Values estimated by a neural network for possibly hypothetical materials.

Formula & Symmetry & System & Method & Lattice thermal conductivity without isotope scattering [W/mK] \\
\hline
monoclinic scandium disilicate & P21/m & at 300 K & ML-r2SCAN & 8.1 \\